Calculated results with some random noise added

- alpha-gallium mononitride, Fe–Be defect pair (Fe_Ga–Be_Ga): approximate HSE06 ε(1+/0) − Ev -0.09 eV
- alpha-aluminum(III) oxide (space group R3̄c, #167), Y–La defect pair (Y_Al–La_Al): approximate HSE06 association energy (positive if bound) for La_Al¹⁺ + Y_Al¹⁺ → (La_Al–Y_Al)²⁺ 0.44 eV
- 2H-moly disulfide, Cl–Cl defect pair (Cl_S–Cl_S): approximate HSE06 association energy (positive if bound) for Cl_S⁰ + Cl_S¹⁺ → (Cl_S–Cl_S)¹⁺ 0.11 eV
- InGaZnO4 (space group P2/m), Sn on Ga's site next to a vacancy of Zn, an ordered alloy: approximate HSE06 (remark: the host may rearrange around Sn_Ga–v_Zn(+2); a lower state of Sn_Ga–v_Zn(+2) may be missing) ε(2+/1-) − Ev 1.42 eV